Estimates, from a fitted model

# ML-estimated melting temperature [K]
CsS2N3, 461
IBr0.6Cl0.4, 324
Rb3LaBeCl8, 902
IrPb3, 931
Hf26Ga9Ir8, 2040
CeMn4Ga8 (I4/mmm), 1233
HfC2, 2984
TbSmLiSe3, 1677